Machine-learning estimates, not calculations

compound	theory	remark	work of separation [J/m²]
BaZnO<sub>2</sub>(01-12) covered by RhTe(10-10)	estimated r²SCAN+rVV10	this method failed a lab check: work of separation	0.79
ScPt(110) covered by LaTe(100)	estimated r²SCAN+rVV10	-	1.14
Ti<sub>2</sub>O(0001) covered by MoSi<sub>2</sub>(110)	estimated r²SCAN+rVV10	-	4.73
Sr<sub>2</sub>TiO<sub>4</sub>(110) covered by PtAl(110)	estimated r²SCAN+rVV10	this method failed a lab check: work of separation	1.62